Output of a DFT surrogate for known or invented materials (not first-principles results)

Calculations on Hf15UP7Se4S14 [R-3m] with ML-r2SCAN+rVV10 yield an ω_p of 2.20 eV.
Calculations on amorphous As-Se-Ge (30 at.% Se and 23 at.% Ge, balance As) with ML-r2SCAN+rVV10 (remark: a learned potential made the glass) yield an elastic modulus of 27.1 GPa.
With ML-r2SCAN+rVV10, we obtain for the neutral V_I defect in Cs4CdI6 [P4/mnc] (I-rich growth conditions) a ΔE_f of 2.63 eV.
With ML-r2SCAN+rVV10 with HSE06 band edges, we obtain for 1L phosphorene on an Ir(100) electrode (remark: this method failed a lab check) an n-SBH of 0.28 eV.
Calculations on the neutral V_Al defect in barium aluminum niobate [Fm-3m] (Al-rich growth conditions) with ML-DFT-r2SCAN yield a ΔE_f of 12.22 eV.
With ML-r2SCAN with HSE06 band edges, we obtain for N vacancy in Ba4MgGe2N6 [P2/m] (remark: further charges may be stable) a trap level E_t − E_v (+1/0) of 2.13 eV.
With ML-DFT-r2SCAN, we obtain for the Lu_Si + Si_Lu antisite pair in X1-lutetium orthosilicate (charge: 0) an antisite pair formation energy (nearby sites) of 4.75 eV.
Calculations on a (01-18)-oriented surface of Ba2Y2Bi3 [R-3m] with an ML model of the study of adsorption in HSE06+D4 (starting from r2SCAN's structures) yield a H* adsorption energy ΔE_ads (hybrid DFT, HSE06+D4) of -0.85 eV.
With ML-HSE06 + SOC, we obtain for the interface of InAlAs (In content 18.75%) with GaAs, strained to InSb (001) (remark: this method failed a lab check) a valence-band offset (In0.1875Al0.8125As minus GaAs) of -0.44 eV.
Calculations on P63/mmc Mg(0001)/Pm-3m BaSnO3(110) with ML-r2SCAN+rVV10 (remark: this method failed a lab check) yield a work per unit area to separate the interface into two free surfaces of 2.30 J/m².
With ML-DFT-r2SCAN, we obtain for crystalline Ta3Mo on amorphous HfO2 with 4.5 O/nm² between them (remark: a learned potential made the glass; this method failed a lab check) an EWF of 3.90 eV.
With ML-r2SCAN on a learned potential's paths, we obtain for interstitial O (O_i) diffusion in Sr3In2O6 [I4/mmm] (ion charge: -2, path: the easiest) a diffusion barrier of 0.88 eV.
Calculations on Nb5Co3 [Cmmm] with ML-DFT-r2SCAN yield an ω_p of 3.56 eV.
Calculations on Li on Mg's site in MgB2C2 [Cmce] with ML-r2SCAN with HSE06 band edges (remark: further charges may be stable) yield a trap level E_t − E_v (0/-1) of 0.04 eV.
Calculations on ZrTaSb [I4/mmm] with ML-DFT-r2SCAN yield an ω_p of 3.52 eV.
Calculations on the (010) surface of ZrFe4Ga2 [Pnnm] with ML-DFT-r2SCAN yield a work function φ of 4.11 eV.
With ML-DFT-r2SCAN, we obtain for amorphous Bi79Ca15W6 oxynitride with 59% N (remark: a learned potential made the glass) a static k value of 25.5.
With ML-r2SCAN+rVV10, we obtain for C2H6MnO6P2 [P-1] a predicted energy gap of 3.76 eV.
Calculations on CuNiP6 [Pna21] with ML-DFT-r2SCAN yield a bulk modulus B_0 of 107 GPa.
With ML-r2SCAN with HSE06's shift, we obtain for amorphous W59Sr36Sc5 oxynitride with 20% N (remark: a learned potential made the glass; this method failed a lab check) a predicted Tauc-plot optical bandgap of 3.89 eV.
Calculations on amorphous Si48La37Sc15 oxynitride with 39% N with an ML model of a learned potential yield a density of 4.54 g/cm^3.
With ML-DD-RSH-CAM, we obtain for the Cl_O defect in 6H-perovskite Ba3MgSb2O9 (remark: further charges may be stable) a trap level E_t − E_v (+1/0) of 5.19 eV.
Calculations on Sr9Mg8Ga4Ni8Ag4 [Immm] with ML-DFT-r2SCAN yield a bulk modulus B_0 of 44.3 GPa.
Calculations on Mg4Au3Sn [R-3m] with ML-DFT-r2SCAN yield a bulk modulus B_0 of 75 GPa.
Calculations on a (210)-oriented surface of La6SAs [Pm-3] with ML-DFT-r2SCAN yield a work function φ of 2.78 eV.
Calculations on Li2Mg3Se2O2 [Immm] with ML-DFT-r2SCAN yield a formation energy from the elements of -2.00 eV atom⁻¹.
With ML-r2SCAN+rVV10, we obtain for Ba3MnCuPS7 [P2/m] a rigidity modulus of 22.8 GPa.
Calculations on ZnCrInRh [Pm] with ML-DFT-r2SCAN yield a formation energy from the elements of -0.22 eV atom⁻¹.
With ML-DFT-r2SCAN, we obtain for the (010) surface of Ag2Ba2InV3O12 [Cc] a VBM depth below vacuum of 5.86 eV.
With ML-r2SCAN+rVV10, we obtain for CeHfTe2SeS [P-1] a conduction-band effective mass of 10.5 m_e.
Calculations on the Sb(0001)–YTaO4(010) (M′-fergusonite type) interface with ML-r2SCAN+rVV10 (remark: this method failed a lab check) yield a reversible work per unit area to separate the interface into two free surfaces of 0.30 J/m².
Calculations on amorphous Se-As-Sb (35 at.% As and 9 at.% Sb, balance Se) with ML-DFT-HSE06 (remark: a learned potential made the glass) yield a predicted electronic gap not counting tail states of 2.08 eV.